Surrogate-model predictions

## rhombohedral LaAlO3 (11-20) covered by rhombohedral Ti2O3 (11-20)
ML-predicted r2SCAN+rVV10 results
remark: this method failed a lab check: work of separation
work of separation: 2.82 J/m^2

## Fddd TiSi2(001) on I4/mmm La2BiO2(103)
ML-predicted r2SCAN+rVV10 results
work of separation: 1.6 J/m^2

## tetragonal Hf5Te4 (110) covered by tetragonal Ti5Te4 (110)
ML-predicted r2SCAN+rVV10 results
work of separation: 0.75 J/m^2

## P63/mmc Os(0001) on I4/mmm Na4OI2(001)
ML-predicted r2SCAN+rVV10 results
remark: this method failed a lab check: work of separation
work of separation: 0.53 J/m^2